According to ML-r2SCAN+rVV10, non-crystalline La0.31Si0.32Se0.17S0.2 (remark: a learned potential made the glass) has a mass density (ρ) of 5.0 g/cm^3.